* TaNb3S6 (P6322), Nb and Ta on each other's sites, charge: 0: ML-DFT (r2SCAN) energy cost of swapping two nearby atoms 0.5 eV
* Ta₁₆GeS₁₆ (I4/m), S and Ta on each other's sites, charge: 0: ML-DFT (r2SCAN) energy cost of swapping two nearby atoms 4.2 eV
* MnZnP₇ (P1), Mn and Zn on each other's sites, charge: 0: ML-r²SCAN+rVV10 energy cost of swapping two nearby atoms 1.1 eV
* CaBa₅O₆ (C2/m), Ba and Ca on each other's sites, charge: 0: ML-DFT (r2SCAN) energy cost of swapping two nearby atoms -0.1 eV
* Ag2PdMn2O6 (C2/m), Mn and Pd on each other's sites, charge: 0: ML-DFT (r2SCAN) energy cost of swapping two nearby atoms 0.2 eV
* SrMg4O5 (P21/m), Mg and Sr on each other's sites, charge: 0: ML-r²SCAN+U energy cost of swapping two nearby atoms 0.3 eV
* LaCo₂Zr₂₀ (Fd-3m), Zr and Co on each other's sites, charge: 0: ML-DFT (r2SCAN) energy cost of swapping two nearby atoms 1.3 eV
* MoCrGaC (P-6m2), Ga and C on each other's sites, charge: 0: ML-DFT (r2SCAN) energy cost of swapping two nearby atoms 2.8 eV
* C₁₃H₁₄Co (Pc), H and Co on each other's sites, charge: 0: ML-DFT (r2SCAN) energy cost of swapping two nearby atoms 2.2 eV
* Li2Ca2BiSb (P-6m2), Sb and Bi on each other's sites, charge: 0: ML-r²SCAN+rVV10 energy cost of swapping two nearby atoms 0.0 eV
* As₈Te₉ (R-3m), As and Te on each other's sites, charge: 0: ML-r²SCAN+rVV10 energy cost of swapping two nearby atoms 0.2 eV
* magnesium scandium sulfide (Cm), Sc and Mg on each other's sites, charge: 0: ML-DFT (r2SCAN) energy cost of swapping two nearby atoms 0.3 eV